Estimated by a model fitted to DFT

monoclinic hafnium oxide (P2₁/c), Ba-C pair (Ba_Hf–C_Hf); ML-HSE06 (remark: shallow levels aren't counted); ε(4-/6-) − E_v: 5.55 eV
4H-silicon carbide, Cu-F pair (Cu_C–F_C); estimated HSE06 (remark: shallow levels aren't counted); ε(1-/2-) − E_v: 2.51 eV
rutile tin dioxide, Sb-W pair (Sb_Sn–W_Sn); ML-estimated HSE06 (remark: shallow levels aren't counted); ε(2+/1+) − E_v: 2.38 eV
diamond cubic Si (Fd-3m), Al on Si's site next to Li on Si's site; ML-predicted HSE06 (remark: shallow levels aren't counted); ε(0/1-) − E_v: 0.54 eV